# Surrogate-model predictions for real and hypothetical materials (not first-principles results)

| Crystal | Symmetry | Theory | Result |
|---|---|---|---|
| Be3MnS4 | P-43m | ML-DFT-r2SCAN | vibrational Helmholtz energy A_vib at 1000 K -215 meV per atom |
| Zn4LiP3 | #166 | ML-DFT-r2SCAN | energy separation ΔE to the next valence band 0.000 eV |